Rough figures, taken from calculations and perturbed at random

approximate r2SCAN predicts that N hopping via vacancies in HfO2 [Pca21] (polar orthorhombic, on O's site, paired with a vacancy of O, charge -1) (remark: The program warned of excitonic_instability at the lowest form or on the highest hop, so an electronic state may not be the lowest; At the highest saddle the closed shell isn't the lowest electronic state; If the spin changes on the way, to 2 unpaired electrons, the barrier in HSE06 could be as low as 3.03 eV) has a migration barrier (along [0 0 1]) of 2.82 eV.